These calculated values have been blurred a little, so none is exact.

For a Σ3(112) grain boundary in Mo with its tight atom taken out, in a 4-fold cell, we find the approximate DFT-r2SCAN grain boundary segregation energy per defect to be -0.74 eV.
With approximate r²SCAN+rVV10 with HSE06 band edges, the Schottky barrier to the conduction band for Ru(0001) on Ta2O5(100) (B-type pentoxide structure) is about 0.95 eV.
Property: complex binding energy (positive means attraction) for Sr$_\text{Hf}^{0}$ + Y$_\text{Zr}^{-}$ → (Sr$_\text{Hf}$-Y$_\text{Zr}$)$^{-}$; system: Sr on Hf's site next to Y on Zr's site in HfZrO4 (Pc, an ordered alloy); approximate DFT-r2SCAN value: 0.01 eV.
For the valence band step from the top layer to the bottom layer for PtTeS on MoS2 (remark: this method failed a lab check: barrier for holes), the approximate r²SCAN+rVV10 with HSE06 band edges value is 0.0 eV.
For a-Ti$_{0.50}$Si$_{0.50}$/Si (contact sample 17, dopant: P_Si, plane 5, site 1, NN: 4 Si), approximate r²SCAN (VASP, unrelaxed) gives the n-SBH change as -0.92 eV.
If you need the unrelaxed work of separation W$_{sep}$ for single-layer α-In$_2$Se$_3$ (octahedral In down) contacted by In(001), approximate r²SCAN+rVV10 gives 0.71 J m⁻².
For wide model 3 of the a-Ti$_{0.50}$Si$_{0.50}$/Si interface with Al_Si in plane 4 (site 3, 4 Si in the first shell), the segregation energy with respect to a bulk site expected from approximate r²SCAN (VASP, relaxed) is -1.2 eV.
The Schottky barrier to the valence band obtained with approximate r²SCAN+rVV10 with HSE06 band edges for monolayer BiOBr on TiN(100) (remark: this method failed a lab check: a barrier's change between two contacts, against spectra) is 3.2 eV.
Approximate r²SCAN+rVV10 with HSE06 band edges predicts the conduction band step from the substrate to the film for Fm-3m PbS(110) on Pnma YAlO3(100) to be -3.9 eV.
The entry for a N–Al defect pair (N$_\text{O}$–Al$_\text{Hf}$) in o-hafnium oxide (Pca2$_1$) records the approximate DFT-HSE06 metastable donor ionization energy (+/0) as about 3.4 eV.
The approximate r²SCAN (Ansatz, on VASP's structure) segregation energy with respect to a bulk site for P_Ge at the a-Ti$_{0.50}$(Si,Ge)0.50/Si$_{0.5}$Ge$_{0.5}$ contact (plane 2, site 1, 2 Ge + 2 Si neighbours, sample 2) is -0.48 eV.
